Estimates, from a fitted model

Table. ML-estimated static dielectric constant.
SiPbSeF₆ is 14.2
O12Pr4Zr3 is 25.8
La9Al3Sb8Se24S6 is 28.7
C₁₅Ni₃Cl₇Os₂O₁₇ is 4.09
Ta₄HoHO₁₂ is 27.3
Cr₂EuTe₄ is 16.5
EuSO₄ (europous sulfate) (I4₁/a) is 9.5
CuTiO₃ (copper(II) titanate) (R3̄) is 18.9
Mo₃NaRbO₁₀ (Pnma) is 10.8
Ca₂AsHO₅ is 9.0
CaMo3O10 is 9.4
Rb₃O₄Br is 6.6
TaZnLaSrO₆ is 29.0
Sc₂ZrEuBaTe₇ is 24.8
NaGeBO4 is 6.3
K₃N₆ClO₁₀ is 5.0
MnNa₂O₃ is 10.2
P2Pb2Se5 is 38.6
LiGeErTe₄ is 15.7
Sn3S4 is 22.3
Sr₀.₃Ca₀.₇ZrO₃ is 34.2
Ga₃ErSr₄O₁₀ is 12.3
TaLaSr₂O₆ is 29.4
CrTbSb₂O₆ is 16.5
HfCuO₃ is 15.6
NiNa₂GeS₄ is 9.9
Ru₂Ga₂SiO₉ is 11.3
TlYS₃ is 16.4
Sr2Ga2Ru2S2O11 is 9.9
PbMn₀.₄₄Hf₀.₅₆O₃ is 149
Ta₂V₂Ba₅O₁₅ is 16.8
CsYbSi2O6 is 8.7